Machine-learning estimates, not calculations

ML-predicted HSE06 gives an extra Cr atom between lattice sites adjacent to Te on the O sublattice in HfO2 (Pca21) (remark: shallow levels aren't counted) a -1/-2 ionization level above the VBM of 5.3 eV.